Surrogate-model predictions for known or invented materials (not simulated directly):

According to ML-r²SCAN+rVV10, the (10-12) surface of TlGdSe2 (space group P63/mmc) (from the bulk band edges) has a VBM depth below vacuum of 4.4 eV.
At the ML-RPBE level, the (001) MgAg3Al surface (space group P21/c, no. 14) shows an OH adsorption energy using the revised PBE functional of Hammer, Hansen and Nørskov of -0.8 eV.